A fitted model's guesses (not simulated directly)

When tantalum (110) on barium fluoride (111) is calculated with ML-r²SCAN+rVV10 with HSE06 band edges, the electron barrier is 2.36 eV.
When Pt(001) on LaAlO3(10−14) (rhombohedral perovskite structure) is calculated with ML-r²SCAN+rVV10 with HSE06 band edges, the electron barrier is 2.37 eV.
When antimony (0001) on yttrium orthosilicate (1̄11) is calculated with ML-r²SCAN+rVV10 with HSE06 band edges, the electron barrier is 3.48 eV.
When Os(0001) on Ga2O3(0001) (corundum structure) is calculated with ML-r²SCAN+rVV10 with HSE06 band edges, the electron barrier is 1.99 eV.
We ran ML-r²SCAN+rVV10 with HSE06 band edges on Pd(111) on TeO2(100) (paratellurite structure) and found that its electron barrier is 2.15 eV.
When Ni(111) on BaO-ended BaZrO3(001) (cubic perovskite structure) is calculated with ML-r²SCAN+rVV10 with HSE06 band edges, the electron barrier is 1.82 eV.
When iron (110) on Sr-terminated strontium stannate (010) is calculated with ML-r²SCAN+rVV10 with HSE06 band edges, the electron barrier is 0.02 eV.
When iridium (001) on Al₂SiO₅ (001) is calculated with ML-r²SCAN+rVV10 with HSE06 band edges, the electron barrier is 4.08 eV.
When thallium (0001) on yttrium fluoride (001) is calculated with ML-r²SCAN+rVV10 with HSE06 band edges, the electron barrier is 3.84 eV.
We ran ML-r²SCAN+rVV10 with HSE06 band edges on platinum (001) on yttrium oxyfluoride (0001) and found that its electron barrier is 4.26 eV.
When scandium trialuminide (111) on cadmium fluoride (111) is calculated with ML-r²SCAN+rVV10 with HSE06 band edges, the electron barrier is 0.08 eV.
We ran ML-r²SCAN+rVV10 with HSE06 band edges on thallium (0001) on strontium fluoride (111) and found that its electron barrier is 3.02 eV.
When hafnium (0001) on yttrium fluoride (010) is calculated with ML-r²SCAN+rVV10 with HSE06 band edges, the electron barrier is 3.04 eV.
We ran ML-r²SCAN+rVV10 with HSE06 band edges on rhenium (0001) on potassium tantalate (110) and found that its electron barrier is -0.20 eV.
We ran ML-r²SCAN+rVV10 with HSE06 band edges on osmium (0001) on thorium dioxide (111) and found that its electron barrier is 2.70 eV.
We ran ML-r²SCAN+rVV10 with HSE06 band edges on tungsten (110) on corundum-type indium oxide (0001) and found that its electron barrier is -0.72 eV.
When aluminum (001) on lanthanum scandate (100) is calculated with ML-r²SCAN+rVV10 with HSE06 band edges, the electron barrier is 1.67 eV.
We ran ML-r²SCAN+rVV10 with HSE06 band edges on Ga(010) on BaO(110) (rock salt structure) and found that its electron barrier is 0.41 eV.
We ran ML-r²SCAN+rVV10 with HSE06 band edges on Cr(110) on Si3N4(10−10) (α-silicon nitride structure) and found that its electron barrier is 3.61 eV.
We ran ML-r²SCAN+rVV10 with HSE06 band edges on CuZn (110) on strontium fluoride (110) and found that its electron barrier is 3.88 eV.
We ran ML-r²SCAN+rVV10 with HSE06 band edges on Co(0001) on SrF2(110) (fluorite structure) and found that its electron barrier is 3.85 eV.
We ran ML-r²SCAN+rVV10 with HSE06 band edges on silver (001) on magnesium gallate (001) and found that its electron barrier is 1.33 eV.
When CuAu(101) on ZrO2(110) (polar orthorhombic hafnia structure) is calculated with ML-r²SCAN+rVV10 with HSE06 band edges, the electron barrier is 2.48 eV.
When Ag(001) on CaTiO3(100) (orthorhombic perovskite structure) is calculated with ML-r²SCAN+rVV10 with HSE06 band edges, the electron barrier is 0.23 eV.